Properties predicted by machine learning (not first-principles results)

When Li on Hg's site in HgZnS2 (P-4m2) (in the growth that favours it most) is calculated with ML-r2SCAN with HSE06 band edges (remark: further charges may be stable), the formation energy with Fermi level in mid gap is 0.10 eV. When amorphous Fe71Te25Nb4 oxide is calculated with ML-r2SCAN+rVV10 (remark: a learned potential made the glass), the density is 5.17 g/cm³.